Surrogate-model predictions for possibly hypothetical materials (not calculations):

Task: estimate the ML-HSE06 result for rhombohedral AlCu3P2 (No. 166).
Answer: estimated band gap 0.00 eV

Q: What does ML-HSE06 give for monoclinic C8H16CuIN4S2 (No. 15)?
A: The estimated band gap is 4.22 eV.